Machine-learning estimates, not calculations

With ML-r²SCAN+rVV10, we obtain for a Pm$\bar{3}$m YPt$_3$(100)/Imm2 Cu$_2$GeTe$_3$(010) stack a W$_{sep}$ of 2.24 J m⁻².
Calculations on a Fd$\bar{3}$m C(100)/Pm$\bar{3}$m KTaO$_3$(100) stack with ML-r²SCAN+rVV10 yield a W$_{sep}$ of 0.99 J m⁻².
Calculations on a Fd$\bar{3}$m Si(111)/R$\bar{3}$m RbHoO$_2$(10$\bar{1}$1) stack with ML-r²SCAN+rVV10 yield a W$_{sep}$ of 1.27 J m⁻².
With ML-r²SCAN+rVV10, we obtain for BN(0001) (layered boron nitride structure) with a Cu(001) overlayer (remark: this method failed its lab check) a W$_{sep}$ of 0.44 J m⁻².
Calculations on a R$\bar{3}$m PtCoO$_2$(01$\bar{1}$2)/F$\bar{4}$3m ZnSe(110) stack with ML-r²SCAN+rVV10 (remark: this method failed a lab check: work of separation) yield a W$_{sep}$ of 0.67 J m⁻².
Calculations on a P$\bar{3}$m1 Sb$_2$Te(0001)/I$\bar{4}$2d AgAlTe$_2$(110) stack with ML-r²SCAN+rVV10 (remark: this method failed a lab check: work of separation) yield a W$_{sep}$ of 0.21 J m⁻².
With ML-r²SCAN+rVV10, we obtain for I41/amd Mo2N(001) on P2/c MgWO4(010) (remark: this method failed a lab check: work of separation) a W$_{sep}$ of 1.11 J m⁻².
Calculations on a Pm$\bar{3}$m CuAu$_3$(100)/P6$_3$/mcm Hf$_5$Ge$_3$(0001) stack with ML-r²SCAN+rVV10 yield a W$_{sep}$ of 3.96 J m⁻².